{"formula": "B6LaRu2", "sg": "Immm", "case": "B_Ru + Ru_B antisite pair, charge: 0", "xc": "ML-r2SCAN", "close anti-site pair energy [eV]": 3.86}
{"formula": "FeGeO8Ta2", "sg": "C2/m", "xc": "ML-HSE06, on the structure from r2SCAN+U", "ε∞": 4.59}